Calculated results with some random noise added

approximate HSE predicts that the complex formed by hafnium-site tungsten and hafnium-site silicon in monoclinic HfO<sub>2</sub> (remark: some electrons of Si_Hf(-2) may be the host's own) has a binding energy E<sub>b</sub> (positive if bound) for (Si<sub>Hf</sub>–W<sub>Hf</sub>)[-4] from Si<sub>Hf</sub>[-2] + W<sub>Hf</sub>[-1] + e⁻ of -0.53 eV.